Learned estimates of DFT results for possibly hypothetical materials:

Calculations on Ru<sub>3</sub>ZnAs<sub>2</sub> (space group #191) with ML-DFT (r2SCAN) yield a formation energy from the elements of -0.10 eV/atom.
With ML-DFT (r2SCAN), we obtain for RaPo (space group #194) a formation energy from the elements of -1.73 eV/atom.
With ML-DFT (r2SCAN), we obtain for BaNi2SnSb (space group P4/nmm) a formation energy from the elements of -0.50 eV/atom.
With ML-r2SCAN+rVV10, we obtain for C<sub>16</sub>H<sub>18</sub>N<sub>2</sub>O<sub>3</sub> (space group #4) a formation energy from the elements of -0.18 eV/atom.